Learned estimates of DFT results.

## Ti3Co2Zn (P4/mmm)
ML-r²SCAN results
rigidity modulus: 75 GPa